Estimated by a model fitted to DFT

1. crystalline InGaZnO4, with Ga and Zn ordered in rows, B_In substitutional defect adjacent to O on the Zn sublattice: ML-HSE06 energy released by the reaction B_In(0) + O_Zn(+1) → B_In–O_Zn(+1) 0.74 eV
2. germanium, substitutional silicon on the germanium sublattice next to a carbon atom at an interstitial site: estimated HSE06 binding energy associated with Si_Ge(0) + C_i(0) → Si_Ge–C_i(0) 0.52 eV
3. diamond cubic Si, first-neighbour pair formed by substitutional Te on the Si site and one Be atom in an interstitial position: surrogate HSE06 energy gain upon Te_Si(0) + Be_i(0) → Te_Si–Be_i(0) 0.77 eV
4. zinc-blende GaP in F-43m, 1NN complex of substitutional C on the Ga site with a single Hf atom replacing Ga: ML-estimated HSE06 energy gain upon C_Ga(+1) + Hf_Ga(+1) → C_Ga–Hf_Ga(+2) -0.13 eV
5. α-quartz SiO2, P_Si substitution paired with scandium in place of one silicon atom: ML-HSE06 binding energy of the neutral pair 6.52 eV
6. fluorite CeO2, Cd replacing a Ce atom paired with Sr substituting for Ce: estimated HSE06 binding energy (positive if they attract) (between neutral defects) 1.05 eV
7. zircon-type HfSiO4, Fe-on-Si substitution directly beside the Mg-on-Si substitution: estimated HSE06 binding energy of the -2 complex 0.39 eV
8. monoclinic HfO2, S_O-C_i pair: estimated HSE06 binding energy of the +2 complex 1.04 eV
9. CaF2 in Fm-3m, As on the F sublattice next to Cl on the F sublattice: surrogate HSE06 reaction energy gain for As_F(+1) + Cl_F(0) → As_F–Cl_F(+1) 1.5 eV
10. zinc-blende GaAs, nearest-neighbor pair of Sn on the Ga site and an Al atom occupying a Ga site: ML-estimated HSE06 binding energy of the neutral pair -0.01 eV
11. monoclinic ZrO2, C_O-O_i complex: ML-predicted HSE06 pair binding energy at total charge -2 1.39 eV
12. bulk 2H-WS2, W monovacancy immediately neighbouring Cl on the S sublattice: surrogate HSE06 binding energy (positive if they attract) (Fermi level at the valence band's top) 1.53 eV
13. 4H-SiC, 1NN complex of the Al_Si substitutional defect with a single Cr interstitial: ML-predicted HSE06 binding energy for Al_Si(-1) + Cr_i(+2) → Al_Si–Cr_i(+1) 1.42 eV
14. CuAu-type InGaAs2, interstitial As atom paired with the O_As substitutional defect at nearest-neighbour distance, an ordered alloy: ML-HSE06 energy lowering upon pairing, O_As(+1) + As_i(+1) + e⁻ → O_As–As_i(+1) 0.78 eV
15. zinc-blende BAs, As atom occupying a B site next to Se replacing an As atom: estimated HSE06 binding energy (Fermi level at the conduction band's bottom) 1.17 eV
16. zinc-blende InP, single Ga atom replacing P next to one Li atom in an interstitial position: ML-predicted HSE06 defect-pair binding energy for Ga_P(+1) + Li_i(+1) → Ga_P–Li_i(+2) -0.03 eV
17. zinc-blende CdTe, extra, interstitial manganese atom beside carbon in place of one tellurium atom: estimated HSE06 energy lowering upon pairing, C_Te(0) + Mn_i(+1) → C_Te–Mn_i(+1) 1.4 eV
18. alpha-Al2O3, Ba on Al's site next to interstitial C: ML-predicted HSE06 stabilization energy of the pair in Ba_Al(-1) + C_i(-2) → Ba_Al–C_i(-3) -0.28 eV
19. monoclinic Ga2O3, Ni atom at an interstitial site beside Li replacing a Ga atom: estimated HSE06 binding energy, neutral complex from neutral partners 5.77 eV
20. rutile (TiO2), substitutional C on the O sublattice next to an O atom occupying a Ti site: ML-predicted HSE06 binding energy (positive if they attract) (between neutral defects) 3.35 eV
21. MgO in Fm-3m, N substituting for O directly beside a single Sb atom replacing Mg: ML-predicted HSE06 energy gain upon N_O(-1) + Sb_Mg(+2) → N_O–Sb_Mg(+1) 2.16 eV
22. hexagonal La2O3, first-neighbour pair formed by a single Fe atom replacing La and Zn occupying one La site: estimated HSE06 association energy for Fe_La(-3) + Zn_La(-3) → Fe_La–Zn_La(-6) -0.59 eV
23. 2H-WSe2 in P63/mmc, nearest-neighbor pair of an extra, interstitial W atom and a Mn interstitial: estimated HSE06 binding energy (positive if they attract) (between neutral defects) 1.3 eV
24. orthorhombic Si2N2O, vacancy of O next to interstitial Li: surrogate HSE06 energy lowering upon pairing, v_O(-1) + Li_i(+1) → v_O–Li_i(0) 2.29 eV